Machine-learning estimates, not calculations

[ML-r2SCAN+rVV10] Pm-3m SrTiO3(100) on P63/mmc CaIn2P2(10-12): work of separation = 0.94 J/m²
[ML-r2SCAN+rVV10] cubic ScAl3(100) deposited on tetragonal BaNb7O9(001): work of separation = 2.12 J/m²
[ML-r2SCAN+rVV10] hexagonal RhTe(10-10) deposited on trigonal PtSe2(0001): work of separation = 0.36 J/m²
[ML-r2SCAN+rVV10] Fm-3m SrF2(110) on Pn-3m Cu2O(110): work of separation = 1.01 J/m²
[ML-r2SCAN+rVV10] cubic Cs2ZrCl6(110) deposited on SiO2(110) [I-42d]: work of separation = 0.9 J/m²
[ML-r2SCAN+rVV10] cubic ThRh3(100) deposited on hexagonal NbB2(0001): work of separation = 5.85 J/m²
[ML-r2SCAN+rVV10] P63/mmc VP(10-10) on F-43m TmNiSb(100) (remark: this method failed a lab check: work of separation): work of separation = 2.48 J/m²
[ML-r2SCAN+rVV10] P-3m1 PtSe2(0001) on Im-3m K(110): work of separation = 0.87 J/m²